orthorhombic intermetallic LaZn₃Al (#67) was studied in ML-r²SCAN, where its bare plasma frequency ω_pl equals 4.77 eV. Within ML-r²SCAN, cubic LaMg₂PN₄ (#216) is found to have an optical dielectric constant of 5.31. BaYGa2Ag2Pt (Cmmm) was studied in ML-r²SCAN, where its bare plasma frequency ω_pl equals 3.95 eV. Within ML-r2SCAN+rVV10 with HSE06 band edges, the interface between RuAl(110) and β-gallia-type Ga₂O₃(100) is found to have an n-type Schottky barrier of 0.32 eV. amorphous silicon tungsten titanium oxide (Si₀.₅₂W₀.₂₆Ti₀.₂₂O₂.₂₆) was studied in ML-HSE06 (remark: a learned potential made the glass), where its estimated band gap (tail states included) equals 4.42 eV. Within ML-r2SCAN with hybrid band edges, the 1L MoTe₂/Nb₀.₈Ti₀.₂O₂.₀₆N₀.₂₃ interface (remark: a learned potential made the glass; this method failed a lab check) is found to have a conduction band step from MoTe₂ to Nb₀.₈Ti₀.₂O₂.₀₆N₀.₂₃ of -0.30 eV. Within ML-r²SCAN, orthorhombic Ti₇Rh₄SiMo₁₂ (#47) is found to have an estimated electronic band gap of 0.00 eV. Within ML-r2SCAN+rVV10, a (201) slab of orthorhombic LiTmSiO₄ (#62) (remark: 4f levels left out) is found to have a VBM depth below vacuum of 6.22 eV.